Note: every value here is a machine-learned estimate of the named method's result; none was calculated or measured. Some random noise has been added.

For the Be-on-W substitution immediately neighbouring an extra Ag atom between lattice sites in bulk 2H-WSe2, the pair binding energy (neutral charge states, negative if unbound) at the ML-estimated HSE06 level of theory is about 1.9 eV.
ML-estimated HSE06 puts the pair stabilization energy (energy saved by combining two neutral defects into a neutral complex) for N occupying one S site with the Zr interstitial as its nearest neighbour in bulk 2H-MoS2 at 2.8 eV.
Within ML-estimated HSE06, the association energy (energy released on pairing, with all species neutral) for Al2O3 (R-3c) with Se occupying one O site sitting right next to substitutional Sb on the O site comes to 0.7 eV.
In this work, the defect-pair binding energy for silicon containing Cl on the Si sublattice and a substitutional Ge atom as nearest neighbours (remark: all defects neutral) at the ML-estimated HSE06 level is 0.6 eV.
ML-estimated r2SCAN work of separation (relaxed, with the impurity staying on whichever surface gives the lower energy) for Ag(111) deposited over Cl at 0.38 monolayer coverage on Ta-ended TaN(10-12) (tungsten carbide structure) (remark: not checked against measurements): 0.0 J/m2.
The table lists the ML-estimated HSE06 defect-defect binding energy for the first-neighbour pair formed by Ti on the Zn sublattice and H on the O sublattice in ZnO (remark: all defects neutral) as 0.1 eV.
Question: For the defect in germanium made by adding W at an interstitial site to a vacancy decorated with two Te on adjacent substitutional sites (remark: all defects neutral), what is the interstitial-to-cluster binding energy in ML-estimated HSE06? Answer: about 2.21 eV.
Question: For Cl at a site normally held by S and one Li atom adsorbed on the sheet side by side in monolayer WS2, what is the complex binding energy (sum of the two neutral formation energies minus that of the neutral pair) in ML-estimated HSE06? Answer: 0.16 eV.
Method: ML-estimated r2SCAN; property: segregation energy (negative when the best interface site is more stable than a site inside the semiconductor); structure: Be on the Si sublattice placed at the CuTe-on-Si(110) interface (remark: an idealized interface); value: -1.8 eV.
ML-estimated r2SCAN relaxed separation work (lower of the values for leaving the impurity on the film or on the substrate) for TiN(001)/ZrO2(100) (polar orthorhombic hafnia structure) with 2.3 atoms of F per square nanometre between film and substrate (remark: not checked against measurements): about 1.4 J/m².
The ML-estimated HSE06 prediction for the pair binding strength (energy by which the neutral pair lies below its separate neutral constituents) of the F_O substitutional defect with substitutional Sb on the O site as its nearest neighbour in ZnO is 1.48 eV.
If ML-estimated r2SCAN is used for the NiAl(110)-on-FeB-type TiB(210) interface carrying an amount of C equivalent to 0.43 ML (remark: not checked against measurements), the resulting work of separation (relaxed, with the impurity staying on whichever surface gives the lower energy) is 1.9 J/m2.
Within ML-estimated r2SCAN+rVV10, the relaxed interfacial work of separation for Sb(0001) deposited over 8.8e14 Zr atoms per square centimetre on B-ended HfB2(0001) (aluminium diboride structure) (remark: this method has passed no lab check, and failed one on pairs that react) comes to about 3.3 J/m2.
